ZnGeRu2O6 (P23) was studied in ML-HSE06 with spin-orbit coupling where it matters, over all directions, where its average electron effective mass equals 4.5 m_0. TiSn7O16 (P1) (for T = 300 K) was studied in ML-r2SCAN, where its isotopically pure lattice thermal conductivity equals 17.5 W/m-K. Within ML-r2SCAN+rVV10, the tetragonal Ti2N(110)/cubic ZrO2(110) interface (remark: this method failed a lab check) is found to have a work of separation of 2.98 J m-2. a β-Ga1.5Al0.5O3/β-Al0.75In0.5Ga0.75O3 heterostructure on β-Al0.75In0.25GaO3(010) was studied in an ML model of a dielectric-dependent hybrid + spin-orbit coupling (remark: this method failed a lab check), where its valence-band offset (first layer minus the second layer) equals 0.02 eV. Within ML-HSE06 + spin-orbit coupling, a Ga0.25Al0.75As/AlP0.125As0.875 heterostructure on GaAs(001) (remark: this method failed a lab check) is found to have a valence-band offset (first layer minus the second layer) of 0.20 eV. MoMnLaP2 (I-4m2) was studied in ML-r2SCAN, where its bulk modulus B equals 98 GPa. The point defect F_O in InGd3O6 (Ia-3) (at the defect's most favorable μ limit) was studied in ML-r2SCAN with HSE06 band edges (remark: further charges may be stable), where its defect formation energy at mid-gap equals -0.74 eV. Nb3Ta3ScSi12Ge2 (R3m) was studied in ML-r2SCAN+rVV10, where its ΔH_f equals -0.46 eV per atom. The (101) surface of YHf2Si (Pnma) was studied in ML-BEEF-vdW, on RPBE's structures, where its BEEF-vdW adsorption energy of OH equals -2.55 eV. Within ML-r2SCAN+rVV10, GaBiO3 (R-3) is found to have a ΔH_f of -1.70 eV per atom. Within ML-r2SCAN, a neutral C vacancy in V4Si2C (Cm) (C-rich) is found to have an E_form of 1.83 eV. Within ML-r2SCAN, Be8Sr4S9O3 (P42/mnm) is found to have a total (electronic + ionic) dielectric constant of 10.0. Within an ML model of the study of a defect (r2SCAN, against HSE06's band edges), the point defect Li_i in dizinc titanate (Pbca) (remark: further charges may be stable) is found to have a defect formation energy E_f (E_F at midgap, most favorable chemical potentials) of 0.17 eV. Within ML-r2SCAN with HSE06 band edges, the point defect Va_Rh in TaRhBa2O6 (P63/mmc) (remark: further charges may be stable) is found to have an acceptor level (0/-1) above E_v of 0.87 eV. Within ML-r2SCAN, Ti at infinite dilution in A15 wolfram is found to have an enthalpy of dissolution of the solute from its elemental form of -0.39 eV. Within ML-r2SCAN, the (100) surface of SrGe2O5 (C2/c) (from the bulk band edges) is found to have an ionization potential of 6.90 eV. PdTcV2(331) (Fm-3m) was studied in ML-r2SCAN+rVV10, where its surface energy equals 2.76 J m-2. Within ML-r2SCAN, SrY4OSe6 (P63mc) is found to have a hole effective mass m_p* of 0.83 m_0. TiP in contact with Si(111), with Hf segregation was studied in ML-r2SCAN with HSE06 band edges (remark: this method failed a lab check), where its Φ_Bn equals 0.33 eV. Within ML-r2SCAN, RhBaSiH(001) (P4/nmm) is found to have a vacuum work function of 1.89 eV. Within ML-r2SCAN, a Re3Zr/a-HfO2 stack, with 7 interfacial O atoms per nm² (remark: a learned potential made the glass) is found to have an unrelaxed W_ad of 3.44 J m-2. Within ML-RPBE, Pd2Se3(0001) (R-3m) is found to have a RPBE-calculated hydrogen adsorption energy ΔE_H* of 0.44 eV. amorphous Zr96Hf4 oxide was studied in ML-r2SCAN with HSE06's shift (remark: a learned potential made the glass; this method failed a lab check), where its estimated Tauc-plot optical bandgap equals 5.04 eV. NiK2P2S6 (P21/c) (for T = 300 K) was studied in ML-r2SCAN+rVV10, where its isotopically pure lattice thermal conductivity equals 0.93 W/m-K.